Estimated by a model fitted to DFT

baddeleyite (ZrO2), P in place of one O atom beside Hf on the Zr site / ML-HSE06 (remark: shallow levels aren't counted) / thermodynamic charge transition level (+5/+3) from the valence band: 2.22 eV